ML-r²SCAN gives the CoNi4Be2Bi (101) surface in P4/nmm a surface energy per unit area of 1.32 J/m2. ML-r²SCAN predicts that the (0001) surface of Ra2Sc8N9 in R-3m has a surface energy per unit area of 0.24 J/m2.